Estimated by a model fitted to DFT

Within estimated HSE06 hybrid DFT, Fe on Si's site next to Te on C's site in 4H-SiC (P63mc) is found to have a binding energy (positive if they attract) (Fermi level at the valence band's top) of 0.66 eV. Within ML-predicted r2SCAN meta-GGA, Co migration by the interstitial mechanism in ZnTe (F-43m) (zinc-blende, charge +2) is found to have a migration barrier of 0.45 eV. Within ML-predicted HSE06 hybrid DFT, a defect pair of an aluminum vacancy and a copper interstitial in alpha-aluminum(III) oxide (R-3c) (remark: shallow levels aren't counted) is found to have a transition level above valence band (0/-1) of 1.96 eV. Within surrogate HSE06 hybrid DFT, diffusion of interstitial antimony in diamond-cubic elemental silicon (Fd-3m) (+3 charge state) is found to have a migration barrier of 1.5 eV. Al on Hf's site next to As on Hf's site in HfO2 (Pca21) was studied in ML-predicted HSE06 hybrid DFT (remark: shallow levels aren't counted), where its transition level below conduction band (-2/-4) equals 1.12 eV. Within ML-predicted HSE06 hybrid DFT, Ce on O's site next to a vacancy of O in ceria (CeO2) (Fm-3m) is found to have a binding energy (positive if they attract) (Ce_O(+1) + v_O(0) → Ce_O–v_O(+1)) of 1.27 eV. Mg on In's site next to Sc on In's site in bixbyite In2O3 (Ia-3) was studied in estimated HSE06 hybrid DFT (remark: shallow levels aren't counted), where its transition level below conduction band (0/-1) equals 1.67 eV. Within ML-estimated HSE06 hybrid DFT, a defect pair of a fluorine dopant on an arsenic site and a nitrogen dopant on an arsenic site in zinc-blende gallium monoarsenide is found to have a binding energy (positive if they attract) (F_As(+1) + N_As(0) → F_As–N_As(+1)) of 0.42 eV. Within ML-predicted HSE06 hybrid DFT, a defect pair of a hydrogen interstitial and a lithium interstitial in germanium-I is found to have a binding energy (positive if they attract) (Fermi level at mid-gap) of 0.77 eV. Within estimated HSE06 hybrid DFT, a defect pair of a sodium dopant on a titanium site and a tungsten dopant on a strontium site in tetragonal strontium titanium trioxide (I4/mcm) is found to have a binding energy (positive if they attract) (Na_Ti(-1) + W_Sr(+4) → Na_Ti–W_Sr(+3)) of 0.46 eV. Diffusion of interstitial helium in ordered zinc-blende In0.5Ga0.5As (P-4m2) (+2 charge state) was studied in surrogate r2SCAN meta-GGA, where its migration barrier equals 0.69 eV. Within ML-r2SCAN meta-GGA, diffusion of interstitial platinum in zinc-blende boron nitride (F-43m) (neutral) is found to have a migration barrier of 1.55 eV. A defect pair of a boron dopant on a silicon site and a carbon dopant on a silicon site in zircon-type hafnium(IV) silicate was studied in estimated HSE06 hybrid DFT (remark: shallow levels aren't counted), where its transition level above valence band (-1/-3) equals 6.05 eV. C on O's site next to Cd on Sn's site in rutile SnO2 (P42/mnm) was studied in ML-HSE06 hybrid DFT (remark: shallow levels aren't counted), where its transition level above valence band (+4/+2) equals 1.37 eV. Within surrogate r2SCAN meta-GGA, the sodium–vacancy pair moving on the lanthanum sublattice in hexagonal lanthanum sesquioxide (P-3m1) (-5 charge state) is found to have a migration barrier of 1.76 eV. Within ML-HSE06 hybrid DFT, a defect pair of an arsenic dopant on an oxygen site and a lutetium dopant on a zirconium site in ordered Hf0.5Zr0.5O2 (Pc) (ordered alloy structure) is found to have a binding energy (positive if they attract) (As_O(+1) + Lu_Zr(-1) → As_O–Lu_Zr(0)) of 0.33 eV.